Estimates, from a fitted model

For each compound: ML-estimated formation enthalpy [eV/atom]; ML-estimated compression modulus [GPa]
Hg₀.₉₄Zn₀.₀₆O (Pnma): -0.54 51
Li₆Lu₃NiCl₁₇: -2.16 24.7
Mn₃S₄ (Fd3̄m): -0.84 58
Fe(AsS₂)₂: -0.31 31.1
Lu₁.₉₂Sm₀.₀₈O₃: -3.89 155
BeO₀.₅₅S₀.₄₅: -2.19 142
CdSiF₆: -3.12 19.2
MnH₁.₉₄Ag₀.₀₆SO₅: -1.57 43.1
SrCl2O6: -0.87 28.5
Lu₂Sn₁₇: -0.24 53
Na₂GePbWO₇: -1.99 56
SrY₁₂O₁₉: -3.89 148
FeF: -1.75 94
Ga4Ag12Se13: -0.34 42.1
MgSn₁₃: -0.07 47.2
Gd₂NaO₉ReSi: -2.88 103
CuI₂: -0.23 17.6
BiInCl₆: -1.14 14.8
InGa₂: -0.02 54
ReSi3C4: -0.17 227
CrCo3Te6: -0.27 68
CsBCl₄: -1.64 8.7
TlNaSi2O5: -2.57 45.0
SeF2: -1.39 16.0
RbO₃F: -1.16 15.1
NdHO₂: -2.81 94
ZrCdSe3: -1.17 49.2
SiNi₃B₂F₁₆: -2.75 36.0
Co(IO₃)₃ (P6₃): -0.49 35.9
KBi3: -0.27 31.5
Cs₆Sc₄CdCl₂₀: -2.37 19.7
Mn3Mo2O9: -2.06 78